## cotunnite-type calcium difluoride, chlorine on the fluorine site (Cl_F)
ML-DD-RSH-CAM results
remark: further charges may be stable
transition level below conduction band (+1/0): 8.50 eV

## Ag1 Ga5 Se8 (space group No. 111), vacancy on the selenium sublattice (V_Se)
ML-r²SCAN+rVV10 with HSE06 band edges results
remark: further charges may be stable
transition level below conduction band (+1/0): 1.21 eV